Machine-learning estimates for real and hypothetical materials (not simulated directly):

- Al2Si (I4/mmm): ML-r2SCAN meta-GGA R_min at the reflectivity dip 76.9 %
- SrRuSi3 (I4mm): ML-r2SCAN meta-GGA R_min at the reflectivity dip 39.7 %